Estimates, from a fitted model

Columns: ML-estimated volume per atom V₀ [Å³ per atom]; ML-estimated Debye temperature [K]
Sr3GeN | 27, 272
CuSbTe6Se16O6F30 | 19.0, 164
Sr3V2H6O11 | 11.4, 390
Te40H54BiF7Cs4O5 | 21, 143
intermetallic Sc5InSn3 | 23, 307
RuS4Cl4O | 25, 167
Dy2NiHf2S2O14 | 12.7, 403
K7Au5S2 | 31, 153
Hf3SiN | 15.9, 348
SeH10C4O2Cl4 | 12.8, 222
BaN2·2H2O | 11.3, 285
AlSbC | 17.5, 420
Au3C6S6F11 | 17.3, 148
Ca3Gd2Ge3O12 | 13.6, 437
Y2MnO5 | 12.6, 503
erbium titanium germanide Er2Ti3Ge4 | 18.4, 367
NaP3H2S9 | 21, 216
Ga8BRh4 | 14.6, 337
Mn3N1.25Sb0.75 | 12.8, 350
GdNO4 (I41/a) | 12.0, 364
MnSnC5I3O5 | 24, 163
AsNO | 14.9, 344
potassium beryllium cadmium fluoride K2Be3Cd2F12 | 13.7, 310
TeS2O9 | 13.5, 287
PbPO(AsO4) | 14.3, 281
HoVS4 (I41/acd) | 22, 277
K6GdSb3Si2O13 | 17.4, 293
Rb2ZnGe2S6 | 26, 213
samarium indium boride Sm5In3B | 26, 212
VCa2S4Br | 24, 257
lanthanum magnesium rhodium sulfide La2MgRhS6 | 21, 312
PtS4H6O6 (Pca21) | 12.7, 238